Surrogate-model predictions

ML-r2SCAN+rVV10 predicts that a Pnma SrRuO<sub>3</sub> (010)/P4<sub>1</sub>2<sub>1</sub>2 MgAs<sub>4</sub> (100) stack (remark: this method failed a lab check: work of separation) has a work of separation of 1.4 J/m². ML-r2SCAN+rVV10 gives a Fm-3m Ir (100)/P-6m2 NbN (10-12) stack a work of separation of 5.6 J/m². ML-r2SCAN+rVV10 gives In (101) on α-MoB-type WB (112) (remark: this method has passed no lab check, and failed one on pairs that react) a work of separation of 1.9 J/m². ML-r2SCAN+rVV10 gives Pm-3m LaPd3(100) on Pnma SrNbO3(101) a work of separation of 2.8 J/m². ML-r2SCAN+rVV10 predicts that Fddd TiSi2(111) on Pnnm CuSe2(010) has a work of separation of 1.7 J/m². ML-r2SCAN+rVV10 gives a P6<sub>3</sub>/mmc Ti (10-11)/P4<sub>2</sub>/mnm MgH<sub>2</sub> (101) stack (remark: this method failed a lab check: work of separation) a work of separation of 2.3 J/m². ML-r2SCAN+rVV10 predicts that Pm-3m ScPt(110) on P4/mmm FePd(001) has a work of separation of 3.5 J/m². ML-r2SCAN+rVV10 gives an I4<sub>1</sub>/amd CaCrO<sub>4</sub> (100)/Cmcm CaPtO<sub>3</sub> (010) stack a work of separation of 1.2 J/m².